Sc2Zr3Al4 [P21/c] / ML-r2SCAN / interband imaginary permittivity ε″ at 5 eV 8.7
InPt<sub>6</sub>Ge [I-42m] / ML-r2SCAN / interband imaginary permittivity ε″ at 5 eV 7.36
AuIn<sub>3</sub>Zn<sub>2</sub>Ba<sub>8</sub> [R3] / ML-r2SCAN / interband imaginary permittivity ε″ at 5 eV 3.67
Rh<sub>5</sub>BiCd<sub>6</sub>Se<sub>2</sub> [P6<sub>3</sub>/mmc] / ML-r2SCAN+rVV10 / interband imaginary permittivity ε″ at 5 eV 7.71
AlAg<sub>2</sub>Na<sub>8</sub> [C2/m] / ML-r2SCAN / interband imaginary permittivity ε″ at 5 eV 1.17
Ti<sub>4</sub>BaSb<sub>12</sub> [Im-3] / ML-r2SCAN+rVV10 / interband imaginary permittivity ε″ at 5 eV 8.7
W2RhPt [P4/mmm] / ML-r2SCAN / interband imaginary permittivity ε″ at 5 eV 13.2
PtY<sub>2</sub>Si<sub>2</sub> [C2/m] / ML-r2SCAN / interband imaginary permittivity ε″ at 5 eV 9.1
Ga<sub>14</sub>ZnSi [R3m] / ML-r2SCAN / interband imaginary permittivity ε″ at 5 eV 1.44
Mn3InN [Pm-3m] / ML-r2SCAN / interband imaginary permittivity ε″ at 5 eV 8.9
Sr4MgGa2 [R-3m] / ML-r2SCAN / interband imaginary permittivity ε″ at 5 eV 3.11
MgAu5P [P4/mmm] / ML-r2SCAN / interband imaginary permittivity ε″ at 5 eV 5.12
IrMgGe<sub>3</sub> [Cmmm] / ML-r2SCAN / interband imaginary permittivity ε″ at 5 eV 11.0
AuSi2Bi2 [C2/c] / ML-r2SCAN+rVV10 / interband imaginary permittivity ε″ at 5 eV 7.32
Sn<sub>2</sub>Mg<sub>2</sub>LaSm [I4/mmm] / ML-r2SCAN / interband imaginary permittivity ε″ at 5 eV 8.24
Ca3PtAl3Sn2 [P-62m] / ML-r2SCAN / interband imaginary permittivity ε″ at 5 eV 6.35
Th5CdGe9Pt21 [Pmmm] / ML-r2SCAN / interband imaginary permittivity ε″ at 5 eV 9.4
Co<sub>2</sub>Rh<sub>2</sub>Ca [I4/mmm] / ML-r2SCAN / interband imaginary permittivity ε″ at 5 eV 5.29
Al<sub>2</sub>Ni<sub>4</sub>PtLa [P-6m2] / ML-r2SCAN / interband imaginary permittivity ε″ at 5 eV 6.46
CuFe<sub>3</sub>GaAlZr [P-3m1] / ML-r2SCAN / interband imaginary permittivity ε″ at 5 eV 8.6
TiMg6Si5 [Cmmm] / ML-r2SCAN / interband imaginary permittivity ε″ at 5 eV 7.22
Hf2V2GePt [P4mm] / ML-r2SCAN / interband imaginary permittivity ε″ at 5 eV 9.7
Mo<sub>7</sub>In<sub>3</sub> [C2/m] / ML-r2SCAN / interband imaginary permittivity ε″ at 5 eV 12.9
Rh<sub>2</sub>Pd<sub>4</sub>Ag<sub>3</sub>Mn<sub>2</sub>Ca<sub>4</sub> [Cm] / ML-r2SCAN / interband imaginary permittivity ε″ at 5 eV 4.66